Estimates, from a fitted model

Columns: ML-estimated dielectric constant; ML-estimated thermal conductivity κ [W/(m K)]; ML-estimated Debye temperature [kelvins]; ML-estimated fundamental band gap [electron-volts]; ML-estimated bulk modulus [gigapascals]
Ba<sub>3</sub>LaTa<sub>3</sub>S<sub>12</sub>, 29.4, 0.64, 240, 1.70, 49.4
KAgAl2V2O9, 8.0, 1.8, 400, 2.53, 67
Ba<sub>2</sub>Ho<sub>0.94</sub>Dy<sub>0.06</sub>NbCe<sub>0.018</sub>O<sub>6.04</sub>, 39.9, 2.8, 440, 3.79, 146
Al<sub>0.95</sub>Ga<sub>0.05</sub>N, 9.1, 43, 930, 5.88, 208
SrSi3SnO9, 7.3, 2.7, 540, 6.01, 121
HfCoF6, 5.8, 2.4, 290, 4.56, 15.7
Sr3S4, 11.5, 1.7, 290, 2.61, 49.3
Ce<sub>0.94</sub>La<sub>0.06</sub>Sc<sub>3</sub>Fe<sub>4</sub>O<sub>12</sub>, 26.7, 4.6, 560, 1.88, 181
CaGdCoO<sub>4</sub>, 17.0, 3.4, 460, 2.44, 144
La<sub>2</sub>ZnSnO<sub>6</sub>, 22.1, 3.2, 410, 4.19, 152
TlBr<sub>3</sub>, 12.1, 0.43, 100, 2.18, 12.7
Cd<sub>0.7</sub>Mg<sub>0.3</sub>Te, 9.2, 2.0, 160, 2.09, 39.6
monoclinic Nd<sub>2</sub>Ti<sub>2</sub>GeO<sub>9</sub> (space group C2/m, monoclinic), 28.1, 1.8, 470, 3.48, 151
Ba<sub>2</sub>SrAl<sub>2</sub>Te<sub>6</sub>, 11.5, 0.56, 160, 1.96, 25.9
Pb2Se3, 63, 0.70, 150, 0.56, 38.7
Sr<sub>0.64</sub>Ni<sub>0.36</sub>O, 12.2, 3.3, 430, 1.84, 111